# Values estimated by a neural network

Q: What does an ML model of a dielectric-dependent hybrid + spin-orbit coupling give for the LaScO₃/KTaO₃ heterojunction, pseudomorphic on PrScO₃(001) (remark: this method failed a lab check)?
A: The valence band step from KTaO₃ to LaScO₃ is 0.0 eV.

Q: What does an ML model of a dielectric-dependent hybrid + spin-orbit coupling give for the BaHfₓTi₁₋ₓO₃ (x = 0.25)/SrHfₓSn₁₋ₓO₃ (x = 0.75) heterojunction, pseudomorphic on PrScO₃(001) (remark: this method failed a lab check)?
A: The valence band step from SrHf₀.₇₅Sn₀.₂₅O₃ to BaHf₀.₂₅Ti₀.₇₅O₃ is 0.7 eV.

Task: estimate the ML model of a dielectric-dependent hybrid + spin-orbit coupling result for the BiAl0.75Lu0.25O3/KTa0.75Sb0.25O3 interface grown on KTaO3(001) (remark: this method failed a lab check).
Answer: valence band step from KTa₀.₇₅Sb₀.₂₅O₃ to BiAl₀.₇₅Lu₀.₂₅O₃ 0.7 eV

Q: What does an ML model of a dielectric-dependent hybrid + spin-orbit coupling give for the β-Al₀.₅In₀.₂₅Ga₁.₂₅O₃/β-(AlₓGa₁₋ₓ)₂O₃ (x = 0.75) heterojunction, pseudomorphic on β-Al₀.₅In₀.₂₅Ga₁.₂₅O₃(010) (remark: this method failed a lab check)?
A: The valence band step from β-Al₁.₅Ga₀.₅O₃ to β-Al₀.₅In₀.₂₅Ga₁.₂₅O₃ is 0.2 eV.

Task: estimate the ML model of a dielectric-dependent hybrid + spin-orbit coupling result for the LaAlₓSc₁₋ₓO₃ (x = 0.75)/SrZrO₃ heterojunction, pseudomorphic on SrTi₀.₂₅Ge₀.₇₅O₃(001) (remark: this method failed a lab check).
Answer: valence band step from SrZrO₃ to LaAl₀.₇₅Sc₀.₂₅O₃ 0.4 eV

Q: What does an ML model of a dielectric-dependent hybrid + spin-orbit coupling give for the SrSnₓGe₁₋ₓO₃ (x = 0.75)/LaₓBi₁₋ₓScO₃ (x = 0.5) heterojunction, pseudomorphic on SrTiO₃(001) (remark: this method failed a lab check)?
A: The valence band step from La₀.₅Bi₀.₅ScO₃ to SrSn₀.₇₅Ge₀.₂₅O₃ is -1.5 eV.

Task: estimate the ML model of a dielectric-dependent hybrid + spin-orbit coupling result for the SrₓCa₁₋ₓSnO₃ (x = 0.5)/BaHfₓGe₁₋ₓO₃ (x = 0.25) heterojunction, pseudomorphic on NaTa₀.₅Sb₀.₅O₃(001) (remark: this method failed a lab check).
Answer: valence band step from BaHf₀.₂₅Ge₀.₇₅O₃ to Sr₀.₅Ca₀.₅SnO₃ -0.6 eV

Task: estimate the ML model of a dielectric-dependent hybrid + spin-orbit coupling result for the β-Al₀.₂₅In₀.₂₅Ga₁.₅O₃/β-AlInₓGa₁₋ₓO₃ (x = 0.25) heterojunction, pseudomorphic on β-Ga₂O₃(010) (remark: this method failed a lab check).
Answer: valence band step from β-AlIn₀.₂₅Ga₀.₇₅O₃ to β-Al₀.₂₅In₀.₂₅Ga₁.₅O₃ 0.1 eV